Estimates for ideal, clean interfaces

Compound	Theory	Remark	Work of separation W_sep [J/m^2]
Fd-3m LaRh2(100) on Ia-3 Pr2O3(100)	ML-r2SCAN+rVV10	this method failed a lab check: work of separation	2
P6/mmm La10Si8O3(10-10) on P63/mmc Be(0001)	ML-r2SCAN+rVV10	-	2
Fm-3m Pb(110) on I4/mmm Y2BiO2(103)	ML-r2SCAN+rVV10	-	0.7
tetragonal Y₂BiO₂(001)/hexagonal Nb₄AlC₃(0001) interface	ML-r2SCAN+rVV10	-	2.9
Fe(110)/ZrN(001) interface	ML-r2SCAN+rVV10	this method has passed no lab check, and failed one on pairs that react	2.9
body-centered tetragonal In(101)/bcc Cs(111) interface	ML-r2SCAN+rVV10	-	0.6
L12 VIr₃(100)/monoclinic NbSb₂(101̄) interface	ML-r2SCAN+rVV10	-	3.1
orthorhombic ZrSi(111)/cubic TiRu(110) interface	ML-r2SCAN+rVV10	-	3.7